Properties predicted by machine learning (not first-principles results):

Calculations on PbAl12O19 (P6_3mc) (T = 300 K) with ML-r²SCAN yield a 50% thermal conductivity accumulation frequency of 139 1/cm.
Calculations on CoAlO3 (R-3) (T = 300 K) with ML-r²SCAN yield a 50% thermal conductivity accumulation frequency of 136 1/cm.
With ML-r²SCAN, we obtain for CuMg5O6 (C2/m) (at 300 K) a 50% thermal conductivity accumulation frequency of 97 1/cm.
Calculations on LaAl4In2BiO12 (P3) (T = 300 K) with ML-r²SCAN yield a 50% thermal conductivity accumulation frequency of 60.7 1/cm.
Calculations on Mn3Zn2HgTe6 (P4/mnc) (T = 300 K) with ML-r²SCAN yield a 50% thermal conductivity accumulation frequency of 23.6 1/cm.
With ML-r²SCAN, we obtain for KNaGeO3 (C2/c) (T = 300 K) a 50% thermal conductivity accumulation frequency of 61.5 1/cm.
With ML-r²SCAN, we obtain for ZnCaSe2 (P3m1) (T = 300 K) a 50% thermal conductivity accumulation frequency of 54.1 1/cm.
With ML-r2SCAN+U, we obtain for DyZnPO (R-3m) (at 300 K) a 50% thermal conductivity accumulation frequency of 52.8 1/cm.
Calculations on Sr2YBiSe5 (P1) (T = 300 K) with ML-r²SCAN yield a 50% thermal conductivity accumulation frequency of 35.3 1/cm.
Calculations on MgPt(BO3)2 (R-3) (at 300 K) with ML-r²SCAN yield a 50% thermal conductivity accumulation frequency of 96 1/cm.
With ML-r²SCAN, we obtain for LiAlMo2O8 (C2/c) (T = 300 K) a 50% thermal conductivity accumulation frequency of 66.9 1/cm.
Calculations on Mn3AsSe4I (P6_3mc) (T = 300 K) with ML-r2SCAN+rVV10 yield a 50% thermal conductivity accumulation frequency of 33.4 1/cm.
With ML-r²SCAN, we obtain for KRhO2 (R-3m) (T = 300 K) a 50% thermal conductivity accumulation frequency of 142 1/cm.
With ML-r²SCAN, we obtain for RbYbS2 (R-3m) (T = 300 K) a 50% thermal conductivity accumulation frequency of 58.5 1/cm.
With ML-r²SCAN, we obtain for Zn2CaSi4B2O14 (I-42m) (at 300 K) a 50% thermal conductivity accumulation frequency of 60.6 1/cm.
Calculations on Ca2GaNbO6 (Fm-3m) (T = 300 K) with ML-r²SCAN yield a 50% thermal conductivity accumulation frequency of 141 1/cm.